* CuHfTiS4 (Imma): ML-r²SCAN reflectance (550 nm) 34.7 %
* Sb8Se3 (R-3m): ML-r²SCAN+rVV10 reflectance (550 nm) 64.2 %
* orthorhombic Nb$_6$CoRu (Pmmm): ML-r²SCAN reflectance (550 nm) 66.0 %
* Y2Co3Ru (R-3m): ML-r²SCAN reflectance (550 nm) 58.3 %
* tetragonal Rh$_2$Ir$_5$B$_2$P (I$\bar{4}$m2): ML-r²SCAN reflectance (550 nm) 57.6 %
* orthorhombic Sr$_4$CaScZn$_4$Rh$_6$ (Immm): ML-r²SCAN reflectance (550 nm) 52.0 %
* orthorhombic Sc$_5$AlGe$_{10}$Rh$_7$ (Ibam): ML-r²SCAN reflectance (550 nm) 48.3 %
* orthorhombic WRu$_6$Sb$_5$ (Immm): ML-r²SCAN reflectance (550 nm) 53.2 %